| formula | space group | system | method | remark | result |
|---|---|---|---|---|---|
| NbSn₂ on InP(001) | - | - | ML-r2SCAN | - | interface energy 0.75 J/m² |
| amorphous MgO-SiO₂-Ta₂O₅ (molar ratio 57.9:40.6:1.5) | - | - | ML-r2SCAN | a learned potential made the glass | predicted gap with tail states 4.21 eV |
| CrNaF₄ | P2₁/c | - | ML-r2SCAN | - | hole mass 20.8 m_e |
| amorphous S₅₃As₃₃Ga₇Si₇ | - | - | ML-HSE06 | a learned potential made the glass | predicted gap without tail states 2.46 eV |
| (113) In₅CuSm surface | P4/mmm | - | ML-r2SCAN | - | work function 4.04 eV |
| Ag₂Y₂Te₃S | Cm | - | ML-r²SCAN+rVV10 | - | mean electron mass 0.59 electron masses |
| Al₂SrSi₂ | I4/mmm | - | ML-r2SCAN | - | plasma frequency 3.65 eV |
| crystalline MoPd on amorphous HfSiO4 with 7 O/nm² between them | - | - | ML-r2SCAN | a learned potential made the glass; this method failed a lab check | effective work function 5.73 eV |
| amorphous SiO₂-SnO₂-ZnO (molar ratio 64:33:3) | - | - | ML-r²SCAN+rVV10 | a learned potential made the glass | Young's modulus 71 GPa |
| amorphous Te₅₃Se₃₉Al₈ | - | - | ML-r²SCAN+rVV10 | a learned potential made the glass | formation energy -0.05 eV/atom |
| Ni3In2S6 | R3 | In on Ni's site | ML-r²SCAN+rVV10 with HSE06 band edges | further charges may be stable | transition level above valence band (+1/0) 1.49 eV |
| Tl(0001)/1L-WS₂ | - | - | ML-r²SCAN+rVV10 with HSE06 band edges | this method failed a lab check | electron barrier 0.28 eV |
| Ir₃Tl/HfO₂ interface | - | - | ML-r2SCAN | a learned potential made the glass | unrelaxed work of separation 0.62 J/m² |
| amorphous Al₂O₃-La₂O₃-HfO₂ (molar ratio 51.4:32.1:16.5) | - | - | ML-r2SCAN | a learned potential made the glass | static dielectric constant 15.4 |
| Mn₄CaO₅ | I4̄ | lanthanum-on-calcium substitution | ML-HSE06 | further charges may be stable | transition level above valence band (+1/0) 2.52 eV |
| Cd₃Ba₅ | I4/mcm | - | ML-r2SCAN | - | bulk modulus 15.4 GPa |
| amorphous Al67Ti17Hf9Zr7 oxide | - | - | ML-r²SCAN+rVV10 | a learned potential made the glass | formation energy -3.33 eV/atom |
| Si3SnGe2O9 | P-3m1 | - | ML-r2SCAN | - | hole mass 3.3 m_e |
| hexagonal BN(0001)/BiOBr(001) stack | - | - | ML-r²SCAN+rVV10 | this method failed a lab check | work of separation 0.27 J/m² |
| bilayer of TiOBr | - | - | ML-r²SCAN+rVV10 | this method failed a lab check | work of separation 0.232 J/m² |
| Mg3Zn7F20 | P2/m | - | ML-r2SCAN | - | shear modulus 39.6 GPa |
| I41/a SrWO4(001) on Fm-3m MgSe(100) | - | - | ML-r²SCAN+rVV10 with HSE06 band edges | - | valence offset (film less substrate) -3.49 eV |
| WRe2N | P-6m2 | neutral N vacancy, N-rich | ML-r2SCAN | - | defect formation energy 1.83 eV |
| β-AlIn₀.₂₅Ga₀.₇₅O₃/β-(Al₀.₇₅In₀.₂₅)₂O₃ interface, strained to β-Ga₂O₃ (001) | - | - | an ML model of a dielectric-dependent hybrid with spin–orbit coupling | this method failed a lab check | hole barrier from the first layer into the second 0.12 eV |